Calculated results with some random noise added

{"compound": "crystalline InGaZnO4, with Ga and Zn ordered in rows", "system": "vacant Zn site paired with substitutional Sn on the In site at nearest-neighbour distance", "method": "approximate HSE06", "remark": "the host may rearrange around Sn_In–v_Zn(+1); Sn_In–v_Zn can rearrange into a lower defect", "energy of the +1/-1 transition below the conduction band bottom [eV]": 2.16}
{"compound": "h-BN", "space_group": "P63/mmc", "system": "C_B-Mg_B complex", "method": "approximate HSE06", "remark": "C_B–Mg_B(-2) has rearranged away from the named sites", "distance of the 0/-2 level below the conduction band [eV]": 0.71}
{"compound": "monoclinic HfO2", "system": "Nb atom occupying a Hf site", "method": "approximate HSE06", "transition level below conduction band (0/-1) [eV]": 1.48}